Estimates from a network trained on simulations for possibly hypothetical materials (not calculations).

Compound & Symmetry & Case & Method & Result \\
\hline
(001) intermetallic VRhPt14 surface & P4/mmm & - & ML-RPBE & E_ads(S) from RPBE -1.58 eV \\
Sc2TiN2 & P-3m1 & (0001) surface & an ML model of the study of adsorption in HSE06 (starting from r2SCAN's structures) & HSE06-calculated oxygen adsorption energy ΔE_O -3.51 eV \\
(010) ScRbHBP2O9 surface & P-1 & - & an ML model of the study of adsorption in HSE06+D4 (starting from r2SCAN's structures) & energy of adsorption of hydrogen from D4-corrected HSE06 1.49 eV \\
(110) intermetallic Ni3Pd surface & Pm-3m & - & an ML model of the study of adsorption in HSE06 (starting from r2SCAN+rVV10's structures) & HSE06 adsorption energy of CO -1.85 eV \\
strontium platinum antimonide (SrPtSb) & I41md & (110) facet & ML-RPBE & E_ads(H) from RPBE -0.21 eV \\
(11-20) YSb3Se6 surface & R3m & - & ML-RPBE & E_ads(H) from RPBE 0.58 eV \\
(100) HgCd5Hf3Li6Te9Se6 surface & C2 & - & an ML model of the study of adsorption in HSE06+D4 (starting from r2SCAN+rVV10's structures) & energy of adsorption of sulfur from D4-corrected HSE06 0.14 eV \\
(10-14) Ti4CN3 surface & R-3m & - & ML-r2SCAN meta-GGA & S adsorption energy (r2SCAN) -1.18 eV \\
iron silver germanide (Fe13Ag2Ge4) & Cmmm & (110) facet & ML-RPBE & *OH adsorption energy ΔE from RPBE -0.33 eV \\
(101) intermetallic MgNiRh surface & Imma & - & an ML model of the study of adsorption in HSE06 (starting from r2SCAN's structures) & HSE06 adsorption energy of CO -2.25 eV \\
lithium platinum germanide (Li2Pt3Ge) & R-3m & (01-12) facet & an ML model of the study of adsorption in HSE06 (starting from r2SCAN+rVV10's structures) & HSE06-calculated sulfur adsorption energy ΔE_S -1.61 eV \\
LaYMg17 & R3m & (12-32) surface & an ML model of the study of adsorption in HSE06 (starting from r2SCAN's structures) & HSE06 adsorption energy of OH -2.04 eV \\